Estimates, from a fitted model

# ML-estimated average volume per atom [Å³]; ML-estimated Debye temperature [kelvins]
NNaOSi, 11.78, 680
SnSH7C3BrO, 13.37, 200
Cr2Nb9Sr3Yb, 21.8, 220
IrLa3O7, 14.29, 370
CaFe5Li4N2S5, 15.22, 380
GeMn3O14Ti3, 10.33, 650
SmH5C4WN2O7, 11.70, 290
N5Nb3, 10.71, 610
B4Cr3O12Yb, 9.36, 650
Zr0.75Sn0.25O2, 11.54, 530
CrErNaO8Y2, 13.05, 430
Cs0.2Rb0.8MoVO6 (Fddd, orthorhombic), 16.09, 280
B4ErTa, 10.33, 670
Cs2F6NaRh, 16.86, 270
Ag5Ga2NiS, 16.49, 210
AgLuSe2, 24.1, 190
Ge7Li2Sm5, 21.8, 310
NaCd(NI2)3, 33.6, 110
CF2Nd2, 16.87, 340
PH9C3B, 9.88, 280
Sn3Se4 (I-43d), 26.6, 170
GeLiY, 20.2, 390
LiDyH2SC2O9, 11.07, 380
NdFe0.05B0.95MoO6, 12.40, 400